Surrogate-model predictions

estimated r2SCAN gives Zr in interstitial configuration in the +2 charge state in bixbyite Sc2O3 a long-range migration barrier of 1.99 eV.
ML-predicted HSE06 gives P at a site normally held by Si immediately neighbouring substitutional Be on the Si site in Si2N2O (Cmc21) a fixed-charge binding energy (q = 0) of 1.19 eV.
ML-r2SCAN predicts that the Zn interstitial with charge 0 in C (diamond-cubic) has a long-range migration barrier of 2.67 eV.
surrogate HSE06 predicts that Mg at a Si site paired with Si in place of one C atom in 4H-SiC (P63mc) has a binding energy (positive if they attract) (Fermi level at the conduction band's bottom) of -0.3 eV.
ML-estimated HSE06 gives Cl on N's site next to La on Al's site in wurtzite AlN (P63mc) a binding energy of the 0 complex of 0.6 eV.
surrogate HSE06 gives Cd at a site normally held by Ge directly beside the Sn-on-Ge substitution in germanium a binding energy when E_F lies at mid-gap of -0.13 eV.
ML-r2SCAN predicts that mobile interstitial Pt with charge 0 in zinc-blende InP has a migration enthalpy of 0.79 eV.
ML-estimated r2SCAN predicts that As_O with a neighbouring V_O, q = -1 in Ga2O3 (β-phase) has a diffusion barrier of 3.63 eV.
surrogate HSE06 gives a complex of boron at a germanium site and calcium on the germanium site in zinc-blende SiGe (an ordered alloy) a binding energy (Fermi level at the valence band's top) of 0.71 eV.
estimated HSE06 predicts that C on Cu's site next to Te on O's site in Cu2O (Pn-3m) has a binding energy in the neutral charge state of 1.28 eV.
surrogate HSE06 gives a vacancy of Ga next to interstitial Li in α-GaN (remark: shallow levels aren't counted) a (0/-1) level measured from the valence band maximum of 1.05 eV.
estimated HSE06 predicts that Bi in interstitial configuration [+1] in zinc-blende BAs has a migration barrier of 2.01 eV.
ML-HSE06 gives In substituting for Al next to a Zr_Al substitution in zinc-blende AlAs (remark: shallow levels aren't counted) a transition level above valence band (0/-1) of 2.06 eV.
surrogate HSE06 gives the Fe_i-H_i pair in silicon an association energy for Fe_i(+1) + H_i(-1) → Fe_i–H_i(0) of 1.53 eV.
ML-estimated HSE06 predicts that the nearest-neighbour configuration of one Zn atom in place of a host Al atom and substitutional Sb on the Al site in α-Al2O3 has a binding energy evaluated at the conduction band's bottom of -0.55 eV.
ML-HSE06 gives a hafnium interstitial beside iodine on the oxygen site in ferroelectric orthorhombic HfO2 an energy lowering upon pairing, I_O(+1) + Hf_i(+2) → I_O–Hf_i(+3) of 0.04 eV.
ML-HSE06 gives C on N's site next to Sn on Si's site in beta-Si3N4 (remark: shallow levels aren't counted) a thermodynamic charge transition level (+1/0) from the valence band of 1.29 eV.
ML-estimated r2SCAN gives interstitial Pd in charge state +2 in GeO2 (rutile) a rate-limiting migration barrier of 0.94 eV.
ML-HSE06 predicts that a nearest-neighbor pair of interstitial Li and a Be atom at an interstitial site in monoclinic ZrO2 (P21/c) has a binding energy for E_F pinned at mid-gap of -0.17 eV.
surrogate HSE06 gives a N_i interstitial beside a vacancy on the oxygen site in low quartz (SiO2) a reaction energy gain for v_O(0) + N_i(0) → v_O–N_i(0) of 2.31 eV.
ML-HSE06 predicts that interstitial Be beside a W atom occupying an In site in bixbyite In2O3 has a binding energy of the complex formed via W_In(+3) + Be_i(+2) + 2 e⁻ → W_In–Be_i(+3) of -0.73 eV.
ML-estimated HSE06 predicts that Be on Zn's site next to interstitial Zn in zinc-blende ZnS (remark: shallow levels aren't counted) has a +2/0 level below the conduction band minimum of 1.05 eV.
estimated r2SCAN gives the +1 state of Pd on interstitial sites in InGaAs2 (ordered zinc-blende) a hopping barrier for long-range diffusion of 0.28 eV.
ML-estimated HSE06 gives interstitial N next to substitutional Cl on the O site in rock-salt MgO (remark: shallow levels aren't counted) a ε(+2/+1) above the valence band maximum of 1.98 eV.
ML-HSE06 predicts that B on the N sublattice in the first coordination shell of P at a site normally held by B in bulk hexagonal BN has a binding energy for B_N(0) + P_B(+2) → B_N–P_B(+2) of 1.61 eV.
ML-HSE06 gives the 1NN complex of the N_i defect with one N atom in place of a host O atom in wurtzite BeO (P63mc) (remark: shallow levels aren't counted) a ε(-1/-2) referenced to the valence band edge of 5.12 eV.
estimated r2SCAN predicts that Ru migration by the interstitial mechanism in ZnTe (F-43m) (zinc-blende, charge +2) has a migration barrier of 1.05 eV.
surrogate HSE06 predicts that a nearest-neighbor pair of a Zr_W substitution and calcium at a tungsten site in 2H-WSe2 (P63/mmc) has a binding energy (positive if they attract) (Ca_W(-1) + Zr_W(-1) → Ca_W–Zr_W(-2)) of 0.43 eV.
estimated HSE06 predicts that the Co_i-H_i complex in rutile TiO2 has a complex binding energy for total charge 0 of 0.15 eV.
ML-HSE06 gives an interstitial Fe atom as a nearest neighbour of a single Mg atom replacing Al in rhombohedral LaAlO3 a neutral binding energy of 4.12 eV.
ML-predicted HSE06 predicts that P on O moving with a neighbouring V_O [-1] in La2O3 (P-3m1) (hexagonal) has a migration barrier of 2.68 eV.
ML-HSE06 gives the nearest-neighbour pair of substitutional N on the As site and an interstitial Co atom in zinc-blende GaAs (F-43m) (remark: shallow levels aren't counted) a ε(+1/-1) − E_V of 1.31 eV.